* a-Si₀.₄₄Ba₀.₃₈Hf₀.₁₈OxNy (N/(N+O) = 0.6): ML-DFT (r2SCAN) (remark: a learned potential made the glass) static relative permittivity 13.8